Estimates from a network trained on simulations for possibly hypothetical materials (not simulated directly):

We ran ML-HSE06 with spin–orbit coupling on the Ga₀.₅In₀.₅P–In₀.₃₁₂₅Ga₀.₆₈₇₅As₀.₆₂₅P₀.₃₇₅ heterointerface, coherently strained to (001)-oriented GaAs (remark: this method failed a lab check) and found that its conduction-band edge of the second layer above that of the first layer is -0.3 eV.